# Approximate values from a learned model for real and hypothetical materials (not first-principles results)

- Ti2NbSi2(001) (P4/mbm): ML-r2SCAN+rVV10 surface energy γ 2.83 J m⁻²
- Tl2GeS4 (C2/m): ML-r2SCAN+rVV10 bulk modulus 23.2 GPa
- AgZnInSe3 (Cc): ML-DFT-r2SCAN bulk modulus 55 GPa
- In10TeSe11S2 (Pnma), (201) surface: ML-r2SCAN+rVV10 surface energy γ 0.45 J m⁻²
- CaIr6In6 (P4_222): ML-DFT-r2SCAN formation energy from the elements -0.26 eV/atom
- monolayer Bi2Se3 in contact with Pb(110): ML-r2SCAN+rVV10 unrelaxed W_sep 0.47 J m⁻²
- zircon-type TbVO4(310): ML-DFT-r2SCAN surface energy γ 0.82 J m⁻²
- melt-quenched amorphous TeO2-Al2O3-Ta2O5 (17.8 mol% Al2O3 and 13.8 mol% Ta2O5, balance TeO2): ML-r2SCAN+rVV10 (remark: a learned potential made the glass) Young's modulus 63 GPa